Values estimated by a neural network.

BeHCl (Cmc21, #36)
functional: ML-r2SCAN+rVV10
estimated band gap: 6.13 eV

SrPdZn2 (R-3m, #166)
functional: ML-r²SCAN
estimated band gap: 0.00 eV

C12H14N4O3 (P-1, #2)
functional: ML-r2SCAN+rVV10
modulus of rigidity: 6.0 GPa

Bi4MgO9 (P2/c), O migration by the vacancy mechanism, charge: 2, path: the easiest
functional: ML-r2SCAN on a learned potential's paths
activation energy for migration: 0.78 eV

(100)-oriented LiGd9Os2Pt12Se surface (Pmm2, #25)
functional: ML-r²SCAN
surface energy: 1.15 J/m2

Co(H2AsO2)Cl·H2O (Pbca, #61)
functional: ML-r2SCAN+U+rVV10
effective mass of a hole (m*_h): 8.7 m_e

PbZn2O3 (Immm, #71), at 300 K
functional: ML-r²SCAN
lattice contribution to thermal conductivity in the isotopically pure limit: 2.95 W/mK

(11-20)-oriented La6IrGe2 surface (P-62m, #189)
functional: ML-r²SCAN
E_vac − E_F: 2.56 eV

Cr2VIr3 (R-3m), (0001) surface
functional: ML-r²SCAN
E_vac − E_F: 4.58 eV

BaAl6O12 (Fm-3m, #225)
functional: ML-r²SCAN
estimated band gap: 0.00 eV

largely disordered Sb/ZrO2 interface
functional: ML-r²SCAN
remark: a learned potential made the glass
work of adhesion W_ad for rigid separation: 0.32 J/m2

a-Sr0.6Si0.4O0.79N0.407
functional: ML-r²SCAN
remark: a learned potential made the glass
formation energy: -2.42 eV per atom

CdSTe (25% Te)–In0.8125Ga0.1875P0.5Sb0.5 heterointerface, coherently strained to (001)-oriented AlP0.75Sb0.25
functional: ML-HSE06 + spin-orbit coupling
remark: this method failed a lab check
conduction-band offset (In0.8125Ga0.1875P0.5Sb0.5 minus CdS0.75Te0.25): 0.27 eV

ZnY3Ga3O10 (P2/m)
functional: ML-HSE
estimated band gap: 4.22 eV

CaMg2/ZnO(10-10) stack
functional: ML-r2SCAN with HSE06 band edges
remark: this method failed a lab check
n-type barrier height: -0.17 eV

AlO2H(100) (Pnma) on B6As(10-11) (R-3m)
functional: ML-r2SCAN+rVV10 with HSE06 band edges
valence-band offset (AlO2H minus B6As): -1.70 eV

Ba4TeSeO2 (P4/nmm, #129), substitutional P on the Se site
functional: ML-HSE
remark: further charges may be stable
E(+1/0) - E_VBM: 0.58 eV

a-Si53Se47
functional: ML-r2SCAN+rVV10
remark: a learned potential made the glass
material density: 3.19 g/cm3

(010)-oriented Sm3GaO6 surface (Cmc21, #36)
functional: an ML model of the study of adsorption in HSE06+D4 (starting from r2SCAN's structures)
energy change on oxygen adsorption using the HSE06 hybrid functional with Grimme's D4 dispersion: 1.87 eV

MnInCrO4 (P4122)
functional: ML-r2SCAN+U
E_form: -2.13 eV per atom

R-3c LaAlO3(11-20) on Pbcn MgTe2O5(001)
functional: ML-r2SCAN+rVV10 with HSE06 band edges
valence-band offset (LaAlO3 minus MgTe2O5): -1.69 eV

MgMnB24N4 (Imm2), (100) surface
functional: ML-r²SCAN
ionisation energy: 4.49 eV

In0.3125Ga0.6875As0.375Sb0.625–In0.125Al0.875As0.625Sb0.375 heterointerface, coherently strained to (001)-oriented GaSb
functional: ML-HSE06 + spin-orbit coupling
remark: this method failed a lab check
conduction-band offset (In0.125Al0.875As0.625Sb0.375 minus In0.3125Ga0.6875As0.375Sb0.625): 0.62 eV

Zr (P6/mmm), dilute Te solute
functional: ML-r²SCAN
solution energy relative to the elemental solute: -1.16 eV